Surrogate-model predictions (not calculations):

When the (Mn_Cu + Cu_Mn) defect complex in copper manganite (CuMn2O4) in #14 (charge: 0) is calculated with ML-r2SCAN, the ΔE for site exchange of a nearby atom pair is 0.92 eV.
When B2La3O15Sb5 in #160 is calculated with ML-r2SCAN, the CBM effective mass is 1.24 m0.
We ran ML-r2SCAN+U on Fe4NdO12Tm3 in #204 and found that its CBM effective mass is 12.1 m0.
When Ti2V14Ge9Au3Se6 in P-6m2 is calculated with ML-r2SCAN, the plasma frequency is 1.49 eV.